Estimated by a model fitted to DFT

[estimated r2SCAN+rVV10] Ti2GaN(0001) [P63/mmc]/RuAl2(001) [Fddd] stack (remark: this method failed a lab check: work of separation): work of separation = 4.38 J/m²
[estimated r2SCAN+rVV10] CdSe(110) [F-43m]/AgGaS2(101) [I-42d] stack: work of separation = 0.66 J/m²
[estimated r2SCAN+rVV10] P63/mmc C(0001) on P21/c XeF3(10-1) (remark: this method failed a lab check: work of separation): work of separation = 0.19 J/m²
[estimated r2SCAN+rVV10] PbS(110) [Fm-3m]/ZnCl2(010) [Pna21] stack: work of separation = 0.65 J/m²